Estimated by a model fitted to DFT

* P63/mmc Dy(0001) on Pm-3n V3Si(111): ML-estimated r²SCAN+rVV10 work of separation per unit area 3.3 J/m^2
* film of Ta6S(10-1) [C2/c] on B6P(10-11) [R-3m]: ML-estimated r²SCAN+rVV10 (remark: this method failed a lab check: work of separation) work of separation per unit area 4.1 J/m^2
* film of TiAl3(001) [I4/mmm] on AuSn(10-10) [P63/mmc]: ML-estimated r²SCAN+rVV10 work of separation per unit area 2.36 J/m^2
* lithiophosphate-structured Li3PO4(110) covered by V(110): ML-estimated r²SCAN+rVV10 (remark: this method failed a lab check: a work of adhesion's change between two substrates) interface separation energy 0.8 J/m^2
* film of La10Si8O3(10-10) [P6/mmm] on Ta(100) [Im-3m]: ML-estimated r²SCAN+rVV10 work of separation per unit area 2.79 J/m^2
* film of PdCoO2(01-12) [R-3m] on TaN(10-11) [P-6m2]: ML-estimated r²SCAN+rVV10 work of separation per unit area 3.93 J/m^2
* film of CaCl2(010) [Pnnm] on Sc2Si2O7(110) [C2/m]: ML-estimated r²SCAN+rVV10 work of separation per unit area 0.51 J/m^2
* film of Ga(100) [Cmce] on TaN(10-11) [P-6m2]: ML-estimated r²SCAN+rVV10 work of separation per unit area 3.21 J/m^2
* film of Ni(110) [Fm-3m] on ZrO2(100) [P42/nmc]: ML-estimated r²SCAN+rVV10 (remark: this method failed a lab check: work of separation) work of separation per unit area 1.66 J/m^2
* film of TaS2(0001) [P63/mmc] on ErAs(100) [Fm-3m]: ML-estimated r²SCAN+rVV10 work of separation per unit area 0.96 J/m^2
* P42/mnm MoO2(100) on R-3 CaSnO3(01-12): ML-estimated r²SCAN+rVV10 (remark: this method failed a lab check: work of separation) work of separation per unit area 1.02 J/m^2
* film of Ti2N(111) [P42/mnm] on MgBe2N2(10-11) [P-3m1]: ML-estimated r²SCAN+rVV10 (remark: this method failed a lab check: work of separation) work of separation per unit area 2.8 J/m^2
* Fm-3m Cu(100) on P41212 SiO2(001): ML-estimated r²SCAN+rVV10 (remark: this method failed a lab check: work of separation) work of separation per unit area 1.64 J/m^2
* film of TiGa3(001) [I4/mmm] on SrS(100) [Fm-3m]: ML-estimated r²SCAN+rVV10 (remark: this method failed a lab check: work of separation) work of separation per unit area 0.78 J/m^2
* film of PrHg(110) [Pm-3m] on Si3Ge(112) [P-4m2] [diamond structure (110)]: ML-estimated r²SCAN+rVV10 (remark: this method failed a lab check: work of separation) work of separation per unit area 2.37 J/m^2
* film of PtS(101) [P42/mmc] on InOF(011) [Fddd]: ML-estimated r²SCAN+rVV10 work of separation per unit area 0.98 J/m^2
* P63/mmc Ta4AlC3(0001) on R-3m Bi2GeTe4(0001): ML-estimated r²SCAN+rVV10 (remark: this method failed a lab check: work of separation) work of separation per unit area 2.06 J/m^2
* film of TiAl3(001) [I4/mmm] on Ba3Nb2O8(01-12) [R-3m]: ML-estimated r²SCAN+rVV10 (remark: this method failed a lab check: work of separation) work of separation per unit area 1.21 J/m^2
* film of ThRh3(100) [Pm-3m] on FePt(101) [P4/mmm]: ML-estimated r²SCAN+rVV10 work of separation per unit area 3.74 J/m^2
* film of RbHoO2(10-14) [R-3m] on MoSe2(0001) [P63/mmc]: ML-estimated r²SCAN+rVV10 work of separation per unit area 0.41 J/m^2
* Cu3Au(111) on TiSi2(010) (C49 structure): ML-estimated r²SCAN+rVV10 (remark: this method has passed no lab check, and failed one on pairs that react) interface separation energy 2.89 J/m^2
* P-3m1 Ge2As2Te5(0001) on I-42d SiO2(001): ML-estimated r²SCAN+rVV10 work of separation per unit area 0.43 J/m^2
* film of Pd4S(001) [P-421c] on Bi2SiO5(110) [Cmc21]: ML-estimated r²SCAN+rVV10 (remark: this method failed a lab check: work of separation) work of separation per unit area 1.3 J/m^2
* film of MoTe2(0001) [P63/mmc] on PdF4(100) [Fdd2]: ML-estimated r²SCAN+rVV10 work of separation per unit area 1.05 J/m^2
* anti-rutile-structured Ti2N(110) covered by Pt3Sn(111): ML-estimated r²SCAN+rVV10 (remark: this method has passed no lab check, and failed one on pairs that react) interface separation energy 3.94 J/m^2
* film of ErMg(100) [Pm-3m] on BiTi8O7(010) [Cmmm]: ML-estimated r²SCAN+rVV10 work of separation per unit area 2.52 J/m^2
* anti-CdI2-structured Nb2C(0001) covered by Y(0001): ML-estimated r²SCAN+rVV10 (remark: this method has passed no lab check, and failed one on pairs that react) interface separation energy 3.43 J/m^2
* film of ZnSnF6(11-20) [R-3] on ZnPdF6(0001) [R-3]: ML-estimated r²SCAN+rVV10 work of separation per unit area 0.19 J/m^2
* Im-3m Nb(110) on Pm-3m LaZn(100): ML-estimated r²SCAN+rVV10 work of separation per unit area 3.08 J/m^2
* film of Mo3Si(100) [Pm-3n] on YbHg(100) [Pm-3m]: ML-estimated r²SCAN+rVV10 work of separation per unit area 2.7 J/m^2
* film of La2BiO2(101) [I4/mmm] on AlInN2(100) [Pmc21] [wurtzite (11-20)]: ML-estimated r²SCAN+rVV10 (remark: this method failed a lab check: work of separation) work of separation per unit area 1.8 J/m^2
* film of YPt3(111) [Pm-3m] on PdTe(0001) [P63/mmc]: ML-estimated r²SCAN+rVV10 work of separation per unit area 2.35 J/m^2